Surrogate-model predictions

Fd-3m CoAl2O4(100)/Pnma YScO3(100)
functional: estimated r2SCAN+rVV10
work of separation: 2.6 J/m²